Estimated by a model fitted to DFT

Calculations on a NbC(100)/NbP(001) stack with ML-r²SCAN+rVV10 yield a work of interfacial separation of 3.2 J/m^2. Calculations on a TiIr$_{3}$(110)/NaInSe$_{2}$(01-12) stack with ML-r²SCAN+rVV10 (remark: this method failed a lab check: work of separation) yield a work of interfacial separation of 2.2 J/m^2.